A fitted model's guesses for materials that may not exist (not simulated directly):

## 1L WSe₂ covered by a-Th₀.₆Si₀.₄O₁.₂₂N₀.₅₂
ML-r²SCAN with hybrid band edges results
remark: a learned potential made the glass; this method failed a lab check
electron barrier height: 1.63 eV

## amorphous Sn78Zr19Si3 oxide
ML-r²SCAN with HSE06's shift results
remark: a learned potential made the glass; this method failed a lab check
estimated optical gap E_opt from Tauc extrapolation: 2.91 eV

## bilayer PdPS
ML-r²SCAN+rVV10 results
remark: this method failed a lab check
interlayer separation energy: 0.440 J/m²

## AgMg (110)/YTaO₄ (010) interface
ML-r²SCAN+rVV10 with HSE06 band edges results
Schottky barrier height for electrons: 0.76 eV

## cubic Cr₃RuNiGeC(210) surface (F4̄3m)
ML-r2SCAN results
surface energy: 2.20 J/m²

## Mg impurity in HCP Co at T = 500 K
ML-r2SCAN results
segregation free energy at grain boundaries (ΔF_seg): -0.47 eV

## cubic Al₈Si₂Te₉RuSe (P4̄3m), Al and Ru on each other's sites, charge: 0
ML-r2SCAN results
site-exchange energy for two neighboring atoms: 2.20 eV

## amorphous La46Se41Hf13 oxide
ML-r²SCAN+rVV10 results
remark: a learned potential made the glass
volumetric mass density: 5.77 g/cc

## monolayer arsenene on Au(110)
ML-r²SCAN+rVV10 with HSE06 band edges results
remark: this method failed a lab check
Schottky barrier height for electrons: 0.65 eV

## CrGeOS (Cm), (010) surface
ML-r2SCAN results
E_vac − E_VBM: 4.89 eV

## cubic sodium magnesium trifluoride (NaMgF₃) (I4̄3m)
ML-r²SCAN+U results
valence-band hole effective mass: 8.2 m0

## Pd (111)/polar orthorhombic hafnia-type HfO₂ (100) interface
ML-r²SCAN+rVV10 with HSE06 band edges results
Schottky barrier height for electrons: 2.50 eV

## GeC3O8 (Immm), (010) surface
ML-r2SCAN results
E_vac − E_VBM: 8.43 eV

## GaAs covered by a-Hf₀.₇In₀.₃O₁.₈₅
ML-r²SCAN with hybrid band edges results
remark: a learned potential made the glass; this method failed a lab check
electron barrier height: 0.82 eV

## orthorhombic C₂H₂Cl₂O₂SnS₂ (P2₁2₁2₁)
ML-r²SCAN+rVV10 results
electron effective mass: 3.9 m0

## orthorhombic CsAs₂S₃ (Pnma), Si incorporated on the S sublattice
ML-r²SCAN+rVV10 with HSE06 band edges results
remark: further charges may be stable
(+1/0) CTL above the VBM: 1.08 eV